Estimates, from a fitted model

As a reference point, Ta6SO18 has an ML-estimated static dielectric constant of 36.4.

As a reference point, Mg₀.₀₆Zn₁.₉₄SnO₄ has an ML-estimated static dielectric constant of 11.3.